{"formula": "Si9O2N6", "sg": "#4", "xc": "ML-DFT (r2SCAN)", "hole mass [m_e]": 0.83}
{"formula": "RbLiTlSb", "sg": "#160", "xc": "ML-r2SCAN+rVV10", "hole mass [m_e]": 0.50}
{"formula": "ZrAlS3ICl2", "sg": "#4", "xc": "ML-r2SCAN+rVV10", "hole mass [m_e]": 3.08}
{"formula": "C6H14ClEuN10O7", "sg": "#2", "xc": "ML-r2SCAN+rVV10", "hole mass [m_e]": 13.6}
{"formula": "TiP2O7 (titanium diphosphate)", "sg": "#14", "xc": "ML-DFT (r2SCAN)", "hole mass [m_e]": 7.4}
{"formula": "V4In4W4S14O9", "sg": "#38", "xc": "ML-r2SCAN+U", "hole mass [m_e]": 2.63}
{"formula": "Er2Pt2O7", "sg": "#227", "xc": "ML-r2SCAN+U", "hole mass [m_e]": 1.80}
{"formula": "AgCuAl2Te4", "sg": "I-42m", "xc": "ML-r2SCAN+rVV10", "hole mass [m_e]": 0.53}
{"formula": "Na4ScTaO6", "sg": "#5", "xc": "ML-r2SCAN+U", "hole mass [m_e]": 5.3}
{"formula": "Ce2(CN2)3 (cerium(III) carbodiimide)", "sg": "#12", "xc": "ML-DFT (r2SCAN)", "hole mass [m_e]": 7.0}
{"formula": "V4Co5As5", "sg": "#82", "xc": "ML-HSE06 with spin-orbit coupling where it matters, averaged at 300 K, over all directions", "mean hole mass in HSE06 [mₑ]": 3.7}
{"formula": "CsYCl2F2", "sg": "#1", "xc": "ML-r2SCAN+rVV10", "hole mass [m_e]": 4.9}
{"formula": "C21F21ClP", "sg": "#146", "xc": "ML-r2SCAN+rVV10", "hole mass [m_e]": 11.2}
{"formula": "NaPuCl6", "sg": "#225", "xc": "ML-r2SCAN+rVV10", "hole mass [m_e]": 5.8}
{"formula": "MnGaO3", "sg": "#73", "xc": "ML-DFT (r2SCAN)", "hole mass [m_e]": 4.3}
{"formula": "Sm(HSiO2)3", "sg": "#160", "xc": "ML-DFT (r2SCAN)", "hole mass [m_e]": 3.8}
{"formula": "KUO2(AsO4)", "sg": "#2", "xc": "ML-DFT (r2SCAN)", "hole mass [m_e]": 8.3}
{"formula": "BiI2Cl", "sg": "#12", "xc": "ML-r2SCAN+rVV10", "hole mass [m_e]": 1.52}
{"formula": "C24H18Li2Cl2Ti4O3", "sg": "#5", "xc": "ML-r2SCAN+rVV10", "hole mass [m_e]": 10.7}
{"formula": "Mg2PN3", "sg": "#64", "xc": "ML-DFT (r2SCAN)", "hole mass [m_e]": 1.10}
{"formula": "Al2GaSi2As3", "sg": "Pcca", "xc": "ML-DFT (r2SCAN)", "hole mass [m_e]": 0.45}
{"formula": "C17H18ClNO", "sg": "#2", "xc": "ML-r2SCAN+rVV10", "hole mass [m_e]": 10.0}
{"formula": "Fr2RbYbI3Cl3", "sg": "#225", "xc": "ML-r2SCAN+rVV10", "hole mass [m_e]": 2.34}
{"formula": "BaV6O16", "sg": "#8", "xc": "ML-r2SCAN+U", "hole mass [m_e]": 4.9}